Approximate values from a learned model:

hexagonal ZnNi₃YB(0001) slab [No. 191] by an ML model of the study of adsorption in HSE06+D4 (starting from r²SCAN's structures) => adsorption energy ΔE_S calculated with HSE06+D4 -2.86 eV
rhombohedral CuIrNi₂ [No. 166] by ML-r²SCAN => estimated bandgap energy 0.00 eV
amorphous SiO₂/HfO₂ interface modified by an oxide layer of 50 at.% Ag and 50 at.% In on a cation basis by ML-r²SCAN (remark: a learned potential made the glass; this method failed a lab check; the HfO2 is largely crystalline) => Vt shift -0.675 V
bcc W(100) contact to orthorhombic Bi₂SiO₅(100) by ML-r²SCAN+rVV10 with HSE06 band edges (remark: this method failed a lab check) => electron barrier height 1.24 eV
Os₃Zr–a-SiO₂ interface by ML-r²SCAN (remark: a learned potential made the glass; this method failed a lab check) => effective metal work function 3.98 eV
tetragonal TaP(001) contact to orthorhombic RuAs₂(101) by ML-r²SCAN+rVV10 with HSE06 band edges (remark: this method failed a lab check) => electron barrier height 0.46 eV
amorphous Se-As-Sn (25 at.% As and 6 at.% Sn, balance Se) by ML-r²SCAN+rVV10 (remark: a learned potential made the glass) => material density 4.48 g cm⁻³
orthorhombic Bi₂SnGa₂BaSe₉ [No. 40] by ML-HSE => high-frequency relative permittivity 7.69
In2Si3Ge3N10 [Pmc21], (010) surface, from the bulk band edges by ML-HSE => ionization potential (IP) 6.29 eV
tetragonal Mg [No. 139], dilute Se impurity by ML-r²SCAN => enthalpy of solution from the pure element -0.95 eV
cubic Zr(1 1 0) slab [No. 229] by ML-r²SCAN => work function Φ 3.90 eV
tetragonal As₄O₈ [No. 116] by ML-r²SCAN+rVV10 => CBM effective mass 1.21 m_0